Read every value below as a machine-learned estimate of what the stated method would give, not as a calculation or measurement. Some random noise has been added.

The ML-predicted r2SCAN+rVV10 interfacial work of separation for the interface between Ru(0001) and rock salt-structured MgO(110) containing 9.6e14 C atoms per square centimetre (remark: this method failed a lab check: a work of adhesion's change between two substrates) is 1.9 J/m².
Evaluating the work of separation for an interface holding 8.2 atoms of N per square nanometre between Pb(111) and Ti-terminated Mn5Si3-structured Ti5Si3(10-11) (remark: not checked against measurements) with ML-predicted DFT-r2SCAN gives 0.09 J/m².
In ML-predicted r2SCAN+rVV10, the relaxed separation work associated with Tl(0001)/ruthenium diboride-structured OsB2(110) with 11.2 atoms/nm² of O between film and substrate (remark: this method has passed no lab check, and failed one on pairs that react) is about 1.33 J/m².
The relaxed work of adhesion that ML-predicted r2SCAN+rVV10 assigns to Al(111) in contact with FeB-structured ZrSi(210) across an interface containing 0.38 ML of F (remark: this method has passed no lab check, and failed one on pairs that react) is about 1.2 J/m².
For Co(0001) on X1 oxyorthosilicate-structured La2SiO5(100) with 9.5e14 H atoms per square centimetre between them (remark: not checked against measurements), the ML-predicted DFT-r2SCAN relaxed film-substrate work of separation is 0.53 J/m².
Based on ML-predicted r2SCAN+rVV10, the work of separation after relaxation for the RuAl(110)/Si3N4(10-10) (β-silicon nitride type) junction incorporating S impurities at 6.3e14 cm⁻² (remark: this method failed its lab check) is estimated at 0.90 J/m².
In ML-predicted DFT-r2SCAN, the relaxed work of adhesion associated with the Ir(111)/Al-terminated 312 MAX-structured Ti3AlC2(0001) boundary decorated with 0.44 ML of O (remark: not checked against measurements) is 3.8 J/m².
The ML-predicted r2SCAN+rVV10 result for the film-substrate work of separation (including relaxation, with the impurity remaining on the surface where it is more stable) of the Au(111)/Ta-terminated ε-Fe2N-structured Ta2N(0001) interface after the addition of 13.5 atoms/nm² of S (remark: this method has passed no lab check, and failed one on pairs that react) is 0.83 J/m².
Evaluating the work of separation for a film of Bi(0001) on anti-anatase-structured Mo2N(100) with an amount of H equivalent to 0.43 ML at the interface (remark: not checked against measurements) with ML-predicted DFT-r2SCAN gives 0.82 J/m².
Estimated relaxed separation work for rock salt-structured HfN(001) coated with NiAl(110), with B at an areal density of 13.1 nm^-2 at the boundary (remark: not checked against measurements) (ML-predicted DFT-r2SCAN): 2.20 J/m².
Estimated separation energy per unit area (after relaxation, impurity kept on the side that minimizes the energy) for Ag(111)/B-terminated aluminium diboride-structured VB2(0001) with 1.9 Mg atoms per square nanometre between film and substrate (remark: not checked against measurements) (ML-predicted DFT-r2SCAN): 1.14 J/m².
With the ML-predicted r2SCAN+rVV10 functional, the work of separation after relaxation for Ag(111)/B-terminated aluminium diboride-structured HfB2(0001) with 5.0 atoms/nm² of Cl between film and substrate (remark: this method has passed no lab check, and failed one on pairs that react) works out to about 0.89 J/m².
For NiAl(110) deposited over C at a dose of 9.8e14 cm^-2 on molybdenum disilicide-structured MoSi2(001) (remark: this method has passed no lab check, and failed one on pairs that react), we find the ML-predicted r2SCAN+rVV10 relaxed interfacial work of separation to be 2.5 J/m².
For the work of separation (relaxed separated slabs minus the joined interface, per unit area, with the impurity on its preferred side) for Sn(100) deposited over 10.1 S atoms per square nanometre on rutile-structured SnO2(101) (remark: this method failed a lab check: a work of adhesion's change between two substrates), the ML-predicted r2SCAN+rVV10 value is 0.9 J/m².
ML-predicted r2SCAN+rVV10 impurity-modified work of separation for the Ir(111)-on-BaO-terminated cubic perovskite-structured BaSnO3(001) interface carrying S at a coverage of 0.44 ML (remark: this method failed a lab check: a work of adhesion's change between two substrates): 0.6 J/m².
For CoAl(110) on γ-LiAlO2-structured LiAlO2(100) with 12.5 atoms/nm² of H where the two meet (remark: this method failed a lab check: a work of adhesion's change between two substrates), we find the ML-predicted r2SCAN+rVV10 relaxed separation energy per unit area to be about 0.42 J/m².
Entry for In(101) deposited over C at a dose of 3.0e14 cm^-2 on N-terminated TaN(0001) (tungsten carbide type) (remark: not checked against measurements): ML-predicted DFT-r2SCAN relaxed adhesion energy (work per area to split the interface, minimized over which surface keeps the impurity) = 1.7 J/m².
